# Learned estimates of DFT results for known or invented materials

With ML-r²SCAN+rVV10, we obtain for Ba8Rh2Pd [C2/m] a θD of 111 K.

Calculations on ZnSc2Te4 [P1, triclinic] with ML-r²SCAN+rVV10 yield a θD of 222 K.

Calculations on Ba6IrPdMn2 [R3, rhombohedral] with ML-DFT (r2SCAN) yield a θD of 121 K.

Calculations on Sr2CdSbAs [Cmc21] with ML-r²SCAN+rVV10 yield a θD of 232 K.

With ML-DFT (r2SCAN), we obtain for UZn3Pt8Rh [Cmmm, orthorhombic] a θD of 274 K.

Calculations on BaPd2Rh [Pmmn, orthorhombic] with ML-DFT (r2SCAN) yield a θD of 203 K.

Calculations on NdIrCu2 [Cmcm] with ML-DFT (r2SCAN) yield a θD of 226 K.

Calculations on GaPdRh2 [Pmmn, orthorhombic] with ML-DFT (r2SCAN) yield a θD of 334 K.

Calculations on Nd2Sc9Co2Cu5 [Pmma, orthorhombic] with ML-DFT (r2SCAN) yield a θD of 299 K.

With ML-DFT (r2SCAN), we obtain for LaAu2In2 [P4/nmm, tetragonal] a θD of 167 K.

With ML-r²SCAN+rVV10, we obtain for NaAg2SbO4 [I4/mmm, tetragonal] a θD of 306 K.

With ML-DFT (r2SCAN), we obtain for SrGdZrAl3ZnO10 [Cmm2, orthorhombic] a θD of 557 K.